crystal & symmetry & system & functional & remark & charge-state transition level (0/1−) referenced to the VBM [eV] \\
\hline
ordered Sn0.5Ge0.5Te & R3m & Ga dopant on a Sn site (Ga_Sn) & ML-HSE & further charges may be stable & 0.00 \\
Ta4W7O31 & Cm & interstitial W (W_i) & ML-HSE & further charges may be stable & 3.56 \\
KLi2YP2 & P-3m1 & V on Li's site & ML-r²SCAN+rVV10 with HSE06 band edges & further charges may be stable & 1.14 \\
Sr3AsP & P21/c & As on the Sr site (As_Sr) & ML-DD-RSH-CAM & further charges may be stable & 1.19 \\
CdGa4As4S & R3m & Mg dopant on a Ga site (Mg_Ga) & ML-r²SCAN with HSE06 band edges & further charges may be stable & 0.03 \\
GeS2 & Fdd2 & Al dopant on a Ge site (Al_Ge) & ML-r²SCAN+rVV10 with HSE06 band edges & further charges may be stable & 1.06 \\
MgSi2B12 & C2/m & interstitial H (H_i) & ML-HSE & further charges may be stable & 2.19 \\
C5H8N2S & Cmcm & interstitial S (S_i) & ML-HSE & further charges may be stable & 3.22 \\
SrSO4 & I41/a & F dopant on an O site (F_O) & ML-r²SCAN with HSE06 band edges & further charges may be stable & 3.74 \\
Zn2TeSe & P-4m2 & interstitial Se & ML-r²SCAN with HSE06 band edges & further charges may be stable & 1.64 \\
ordered Ga0.5Al0.5N & P-4m2 & vacancy on the Al sublattice (V_Al) & ML-r²SCAN+rVV10 with HSE06 band edges & further charges may be stable & 1.89 \\
NaAgTiS3 & Cmcm & vacancy on the Na sublattice (V_Na) & ML-HSE & further charges may be stable & 0.01 \\
RbY2CuS4 & Cmcm & S on the Cu site (S_Cu) & ML-HSE & further charges may be stable & 0.81 \\
Ba12Zr9W2O36 & Cmmm & C dopant on an O site (C_O) & ML-r²SCAN with HSE06 band edges & further charges may be stable & 2.59 \\
Al11O15N & P1 & Zn dopant on an Al site (Zn_Al) & ML-r²SCAN with HSE06 band edges & further charges may be stable & 1.83 \\
Y6ZrPbO12 & C2 & vacancy on the O sublattice (V_O) & ML-r²SCAN with HSE06 band edges & further charges may be stable & 3.63 \\